Estimates from a network trained on simulations for real and hypothetical materials (not calculations).

We ran an ML model of a dielectric-dependent hybrid + spin-orbit coupling on SrHfO3/LaScO3 on CaTiO3(001) (remark: this method failed a lab check) and found that its valence-band offset (SrHfO3 minus LaScO3) is -0.54 eV.
We ran an ML model of a dielectric-dependent hybrid + spin-orbit coupling on a BiInO3/PbTiO3 heterostructure grown on KTa0.5Sb0.5O3(001) (remark: this method failed a lab check) and found that its valence-band offset (BiInO3 minus PbTiO3) is -0.29 eV.
We ran an ML model of a dielectric-dependent hybrid + spin-orbit coupling on an AgNbO3/Ba0.5Ca0.5SnO3 heterostructure grown on LaScO3(001) (remark: this method failed a lab check) and found that its valence-band offset (AgNbO3 minus Ba0.5Ca0.5SnO3) is 1.37 eV.
When a β-Al0.5Ga1.5O3/β-Al1.25Ga0.75O3 heterostructure grown on β-In0.25Ga1.75O3(010) is calculated with an ML model of a dielectric-dependent hybrid + spin-orbit coupling (remark: this method failed a lab check), the valence-band offset (β-Al0.5Ga1.5O3 minus β-Al1.25Ga0.75O3) is 0.15 eV.
We ran an ML model of a dielectric-dependent hybrid + spin-orbit coupling on a SrTiO3/AgTaO3 heterostructure grown on AgNbO3(001) (remark: this method failed a lab check) and found that its valence-band offset (SrTiO3 minus AgTaO3) is -0.27 eV.
When a PbHf0.5Ge0.5O3/Ca0.5Pb0.5ZrO3 heterostructure grown on PrScO3(001) is calculated with an ML model of a dielectric-dependent hybrid + spin-orbit coupling (remark: this method failed a lab check), the valence-band offset (PbHf0.5Ge0.5O3 minus Ca0.5Pb0.5ZrO3) is -0.40 eV.
We ran an ML model of a dielectric-dependent hybrid + spin-orbit coupling on a BaSnO3/KTaO3 heterostructure grown on SrZr0.5Sn0.5O3(001) (remark: this method failed a lab check) and found that its valence-band offset (BaSnO3 minus KTaO3) is -0.47 eV.
We ran an ML model of a dielectric-dependent hybrid + spin-orbit coupling on a La0.5Bi0.5Al0.25Sc0.75O3/YSc0.5Lu0.5O3 heterostructure grown on BiAl0.75Ga0.25O3(001) (remark: this method failed a lab check) and found that its valence-band offset (La0.5Bi0.5Al0.25Sc0.75O3 minus YSc0.5Lu0.5O3) is 0.55 eV.